Estimates, from a fitted model

For each compound: ML-estimated thermal conductivity k [W/m·K]; ML-estimated enthalpy of formation [eV/atom]; ML-estimated Young's modulus [gigapascals]; ML-estimated melting temperature T_m [K]; ML-estimated volume per atom [Å³/atom]
Mn$_3$Sb$_4$Rh$_2$S$_{12}$: 1.52 -0.57 54 1075 21.1
Tl2InAgSe3: 0.265 -0.44 30.2 807 27.2
Cu$_{0.68}$Ag$_{0.3}$Bi$_{0.1}$In$_{0.9}$Te$_2$: 1.20 -0.30 43.8 949 30.6
CoPH$_6$ClO$_5$: 1.77 -1.28 43.4 589 10.32
EuNb$_{2.97}$V$_{0.03}$Se$_6$: 1.82 -1.28 98 1773 22.2
Nd$_{0.01}$Tm$_{0.99}$VO$_4$: 7.3 -3.20 146 2045 12.98
calcium dioxide: 5.5 -2.26 138 1671 12.15
TbFe4As12: 2.92 -0.37 203 1367 16.67